{"compound": "a-Sr0.5Si0.38Ta0.12O1.34N0.15", "method": "ML-r²SCAN", "remark": "a learned potential made the glass", "E_form [eV/atom]": -3.0}
{"compound": "a-Ga22Se73S5 (at.%)", "method": "ML-r²SCAN+D3", "remark": "a learned potential made the glass", "E_form [eV/atom]": -0.2}
{"compound": "a-Si0.74Mg0.26O0.87N0.58", "method": "ML-r²SCAN", "remark": "a learned potential made the glass", "E_form [eV/atom]": -2.1}
{"compound": "a-Ge8As8Sb20Se64 (at.%)", "method": "ML-r²SCAN+D3", "remark": "a learned potential made the glass", "E_form [eV/atom]": -0.1}
{"compound": "a-Si18As13Te53Se16 (at.%)", "method": "ML-r²SCAN+D3", "remark": "a learned potential made the glass", "E_form [eV/atom]": 0.0}
{"compound": "a-Ga16As9Sb16Se59 (at.%)", "method": "ML-r²SCAN+D3", "remark": "a learned potential made the glass", "E_form [eV/atom]": -0.3}
{"compound": "amorphous Si80La15Ta5 oxide", "method": "ML-r²SCAN", "remark": "a learned potential made the glass", "E_form [eV/atom]": -3.0}
{"compound": "a-(MgO)0.765(La2O3)0.123(Al2O3)0.111", "method": "ML-r²SCAN", "remark": "a learned potential made the glass", "E_form [eV/atom]": -3.0}
{"compound": "amorphous Mg45Al37Sb18 oxide", "method": "ML-r²SCAN", "remark": "a learned potential made the glass", "E_form [eV/atom]": -2.7}
{"compound": "a-Ge10Si14As13Sb32Te31 (at.%)", "method": "ML-r²SCAN+D3", "remark": "a learned potential made the glass", "E_form [eV/atom]": 0.1}
{"compound": "a-Si0.34Al0.34Sc0.32O1.26N0.28", "method": "ML-r²SCAN", "remark": "a learned potential made the glass", "E_form [eV/atom]": -2.9}
{"compound": "a-Ge25Si19As12Se10S34 (at.%)", "method": "ML-r²SCAN+D3", "remark": "a learned potential made the glass", "E_form [eV/atom]": -0.2}
{"compound": "a-Ge9Si24Te45Se22 (at.%)", "method": "ML-r²SCAN+D3", "remark": "a learned potential made the glass", "E_form [eV/atom]": -0.1}
{"compound": "a-(SiO2)0.491(SrO)0.366(Ta2O5)0.086(La2O3)0.057", "method": "ML-r²SCAN", "remark": "a learned potential made the glass", "E_form [eV/atom]": -3.2}
{"compound": "amorphous Si64Ta36 oxynitride with 6% N", "method": "ML-r²SCAN", "remark": "a learned potential made the glass", "E_form [eV/atom]": -2.8}
{"compound": "a-Si0.73Al0.23Sr0.04O1.58N0.18", "method": "ML-r²SCAN", "remark": "a learned potential made the glass", "E_form [eV/atom]": -2.8}
{"compound": "a-Y2O3–Ga2O3 (76 mol% Y2O3, 24 mol% Ga2O3)", "method": "ML-r²SCAN", "remark": "a learned potential made the glass", "E_form [eV/atom]": -3.3}
{"compound": "a-La0.68Si0.19Sc0.13O0.95N0.43", "method": "ML-r²SCAN", "remark": "a learned potential made the glass", "E_form [eV/atom]": -2.7}
{"compound": "a-Ge4As7Sb24Se65 (at.%)", "method": "ML-r²SCAN+D3", "remark": "a learned potential made the glass", "E_form [eV/atom]": -0.1}
{"compound": "a-La0.7Si0.3O0.95N0.47", "method": "ML-r²SCAN", "remark": "a learned potential made the glass", "E_form [eV/atom]": -2.7}
{"compound": "amorphous Si66Al23Ta11 oxide", "method": "ML-r²SCAN", "remark": "a learned potential made the glass", "E_form [eV/atom]": -2.9}
{"compound": "a-Si65As35 (at.%)", "method": "ML-r²SCAN+D3", "remark": "a learned potential made the glass", "E_form [eV/atom]": -0.3}
{"compound": "a-Ga7As39Te21Se33 (at.%)", "method": "ML-r²SCAN+D3", "remark": "a learned potential made the glass", "E_form [eV/atom]": 0.0}
{"compound": "amorphous Ti55Si45 oxide", "method": "ML-r²SCAN", "remark": "a learned potential made the glass", "E_form [eV/atom]": -2.9}